Machine-learning estimates, not calculations

ML-estimated r2SCAN+rVV10 run on Bi4Se3(0001)/HfGe2(010) stack finished: work of separation W_sep = 1.1 J m⁻²